Estimates from a network trained on simulations for possibly hypothetical materials (not simulated directly)

formula; space group; system; method; remark; result
CuFe5S8; F-43m; (001) surface; ML-r²SCAN; -; work function Φ 5.58 eV
monolayer ZrSe3 on a graphite electrode; -; -; ML-r²SCAN+rVV10; -; unrelaxed separation energy per unit area 0.30 J m-2
GaPtCoSc; F-43m; -; ML-r²SCAN; -; estimated bandgap energy 0.00 eV
Rh6VSc; Fmmm; -; ML-r²SCAN; -; estimated bandgap energy 0.00 eV
Ga2AgLa; Fm-3m; neutral missing silver atom, Ag-rich; ML-r²SCAN; -; E_f 0.18 eV
Na2MgTe2; Cmc21; -; ML-r²SCAN; -; ε_inf 4.75
In7Pd4Ba3; C2/m; -; ML-r²SCAN; -; estimated bandgap energy 0.00 eV
Ti4MgS8; R-3m; (0001) slab; ML-r²SCAN; -; work function Φ 4.17 eV
melt-quenched amorphous Si0.7Al0.25Ti0.05Ox; -; -; ML-r²SCAN+rVV10; a learned potential made the glass; ρ 2.41 g/cm³
AlTi3V8; R3m; -; ML-r²SCAN; -; rigidity modulus 29.1 GPa
Zr2MnN4; I4/mmm; (110) slab; ML-r²SCAN; -; surface formation energy 1.29 J m-2
TiCdP2; I-42d; niobium on the titanium site; ML-DD-RSH-CAM; further charges may be stable; (+/0) level relative to the valence band maximum 1.15 eV